# Machine-learning estimates (not simulated directly)

We ran ML-r²SCAN on Ni2Zn2Al4Ca10Sr (space group P4/mmm) and found that its elastic modulus c11 is 61 GPa.
We ran ML-r²SCAN on Hf3VO8 (space group P-43m) and found that its elastic modulus c11 is 391 GPa.
When NiCo4Zn7Mn4 (space group Fmm2) is calculated with ML-r²SCAN, the elastic modulus c11 is 222 GPa.
We ran ML-r²SCAN on Be2Cu2B (space group Cmmm) and found that its elastic modulus c11 is 290 GPa.
When Ga2Co3Cr (space group P-3m1) is calculated with ML-r²SCAN, the elastic modulus c11 is 346 GPa.
We ran ML-r²SCAN on FeGa4Nb8Ti5 (space group R3m) and found that its elastic modulus c11 is 246 GPa.
We ran ML-r²SCAN on Rh3Y2Si (space group R-3m) and found that its elastic modulus c11 is 281 GPa.
We ran ML-r²SCAN on AgHf3Ti2 (space group P4mm) and found that its elastic modulus c11 is 196 GPa.
When Sn4Rh5W (space group P4/mmm) is calculated with ML-r²SCAN, the elastic modulus c11 is 304 GPa.
When Y4Cr2Pd (space group R-3m) is calculated with ML-r²SCAN, the elastic modulus c11 is 97 GPa.
When BaSrNi4Ge3As (space group P3m1) is calculated with ML-r²SCAN, the elastic modulus c11 is 163 GPa.
When Nb8Ti2ScCaSi4 (space group Amm2) is calculated with ML-r²SCAN, the elastic modulus c11 is 225 GPa.
When PdCo3Sb12 (space group R-3) is calculated with ML-r²SCAN, the elastic modulus c11 is 170 GPa.
We ran ML-r²SCAN on Lu2Pd2Pb (space group P4/mbm) and found that its elastic modulus c11 is 135 GPa.
When Ba3Sb2O6 (space group P-1) is calculated with ML-r²SCAN, the elastic modulus c11 is 73 GPa.
When ZrTiCu (space group P4/nmm) is calculated with ML-r²SCAN, the elastic modulus c11 is 193 GPa.